Estimates for ideal, clean interfaces

Q: What does estimated r2SCAN+rVV10 give for monoclinic SrSiO₃ (101̄)/orthorhombic Ag₂GeS₃ (100)?
A: The interfacial work of separation is 0.46 J/m².

Task: estimate the estimated r2SCAN+rVV10 result for Ga (010)/Ni₂B (112) (CuAl2 type) (remark: this method has passed no lab check, and failed one on pairs that react).
Answer: interfacial work of separation 3.22 J/m²

Task: estimate the estimated r2SCAN+rVV10 result for Im-3m Fe(110) on P63/mmc La(0001).
Answer: interfacial work of separation 3.03 J/m²

Q: What does estimated r2SCAN+rVV10 give for P63/mcm Nb5N6(10-10) on Pm-3m LiTl(100)?
A: The interfacial work of separation is 2.45 J/m².